Surrogate-model predictions

formula; symmetry; case; theory; remark; result
ZB GaAs; -; single Se atom replacing As in the first coordination shell of the Ti-on-Ga substitution; ML-predicted HSE06; -; defect-pair binding energy for Se_As(+1) + Ti_Ga(0) + e⁻ → Se_As–Ti_Ga(0) 0.18 eV
monoclinic ZrO2; P21/c; Li_Zr-Nb_Zr pair; surrogate HSE06; -; pair binding energy (Li_Zr(-3) + Nb_Zr(-1) → Li_Zr–Nb_Zr(-4)) -0.47 eV
diamond cubic Si; -; As replacing a Si atom next to a K interstitial; ML-HSE06; -; binding energy (positive if they attract) (As_Si(+1) + K_i(+1) → As_Si–K_i(+2)) -0.39 eV
α-quartz GeO2; -; complex of sodium substituting for germanium and a vacancy on the oxygen site; ML-predicted HSE06; shallow levels aren't counted; +2/+1 level relative to the VBM 0.44 eV
CaF2; Fm-3m; vacancy-mediated Nb diffusion, fluorite-type, on Ca's site, paired with a vacancy of Ca, charge -2; ML-estimated r2SCAN; -; migration barrier 2.44 eV
WC-type TaN; -; In_N-V_N pair; surrogate r2SCAN; -; hopping barrier for long-range diffusion 5.23 eV
InGaZnO4; -; Co interstitial in the 0 charge state, ordered crystalline; ML-estimated r2SCAN; -; migration enthalpy 0.41 eV
wurtzite AlN; -; substitutional Y on the Al site adjacent to P occupying one N site; ML-HSE06; -; binding energy, neutral complex from neutral partners -0.26 eV
monoclinic HfO2; -; barium at a hafnium site paired with an oxygen interstitial; ML-estimated HSE06; -; neutral binding energy 1.6 eV
4H-SiC; -; Ga replacing Si paired with vanadium replacing Si; surrogate hybrid DFT (HSE06); shallow levels aren't counted; trap level Et − Ev (0/1-) 1.57 eV
rutile SnO2; -; one Cu atom in place of a host Sn atom directly beside Ca occupying one Sn site; ML-estimated HSE06; -; binding energy of the pair in charge state -3 -0.06 eV
CuAu-I ordered InGaAs2; -; one Hf atom in place of a host Ga atom next to one Al atom in place of a host Ga atom, an ordered alloy; ML-predicted HSE06; -; E_B (neutral) -0.02 eV
SiGe, ordered as zinc blende (the real alloy is random); -; interstitial Ni and a single Ag atom replacing Si on neighbouring sites; ML-estimated HSE06; shallow levels aren't counted; ε(+1/0) measured down from the conduction band edge 0.97 eV
zinc-blende ZnSe; F-43m; Zr in place of one Zn atom beside a Ge atom occupying a Zn site; ML-HSE06; -; binding energy of the +2 complex 0.35 eV
anatase (TiO2); -; Se_O-Si_Ti pair; ML-estimated HSE06; shallow levels aren't counted; +6/+4 thermodynamic level (from VBM) 1.38 eV
c-In2O3; -; complex of Te on the O site and substitutional W on the In sublattice; ML-estimated HSE06; -; pair binding energy (Te_O(0) + W_In(+3) + 2 e⁻ → Te_O–W_In(+1)) 0.56 eV
β-Ga2O3; -; mobile interstitial Pd, q = +1; ML-predicted HSE06; -; migration energy 0.24 eV
molybdenite (MoS2); P63/mmc; complex of As on the Mo site and a vacant Mo site; surrogate HSE06; shallow levels aren't counted; ε(-1/-2) − E_V 0.88 eV
zircon-type ZrSiO4; -; complex of Ba substituting for Si and a Ti_Si substitution; estimated HSE06; shallow levels aren't counted; energy of the 0/-1 transition above the valence band top 2.28 eV
2H-WSe2; -; S_Se-Zn_W complex; ML-HSE06; -; binding energy (positive if they attract) (S_Se(0) + Zn_W(0) → S_Se–Zn_W(0)) 0.34 eV
sapphire (Al2O3); -; W_Al-V_Al pair; estimated HSE06; shallow levels aren't counted; transition level above valence band (-2/-3) 6.51 eV
HfZrO4; Pc; Mg occupying one Zr site directly beside the Fe_Hf substitutional defect, an ordered alloy; surrogate HSE06; shallow levels aren't counted; position of the +2/+1 level above the VBM 0.5 eV
wurtzite GaN; P63mc; complex of niobium replacing a gallium atom and a vacancy on the gallium site; surrogate HSE06; -; binding energy with the Fermi level at the conduction band's bottom 1.73 eV
sinoite (Si2N2O); -; nearest-neighbour configuration of Ta occupying one Si site and one H atom in an interstitial position; ML-estimated HSE06; shallow levels aren't counted; E(-1/-2) − E_VBM 5.77 eV
ZnS; F-43m; hafnium hopping via vacancies, zinc-blende, on Zn's site, paired with a vacancy of Zn, charge 0; ML-predicted r2SCAN; -; diffusion barrier 1.68 eV
diamond; -; 1NN complex of the Au_C substitutional defect with the O_i defect; estimated HSE06; -; complex binding energy with E_F at the conduction band's bottom -0.26 eV
SiO2; P3221; interstitial S with charge +2, α-quartz; estimated HSE06; -; kinetic barrier to long-range diffusion 0.94 eV
β-Si3N4; -; complex of a germanium atom occupying a silicon site and a Cr_i interstitial; estimated HSE06; -; charge-conserving binding energy for Ge_Si(-2) + Cr_i(0) → Ge_Si–Cr_i(-2) 1.05 eV
cuprite Cu2O; -; Mn interstitial [0]; surrogate HSE06; -; migration barrier 0.55 eV
bixbyite Y2O3; -; S_O-V_O pair in the -2 charge state; ML-estimated r2SCAN; -; diffusion barrier 3.16 eV
zinc-blende BN; -; Ta on the B sublattice as a nearest neighbour of a single Be interstitial; ML-predicted HSE06; -; association energy for Ta_B(-1) + Be_i(0) → Ta_B–Be_i(-1) 2.07 eV
bixbyite Sc2O3; -; nearest-neighbour configuration of the Zn_Sc substitutional defect and Al substituting for Sc; surrogate HSE06; -; complex binding energy, Al_Sc(0) + Zn_Sc(+1) → Al_Sc–Zn_Sc(+1) 0.5 eV